# Surrogate-model predictions for real and hypothetical materials

ML-r2SCAN run on trigonal W2Pt (P-3m1) finished: bulk modulus = 310 GPa